Q: What does ML-r2SCAN+rVV10 give for Ru(0001) on ZnAl2O4(001) (spinel structure) (remark: this method failed a lab check)?
A: The work of separation W_sep is 1.2 J/m2.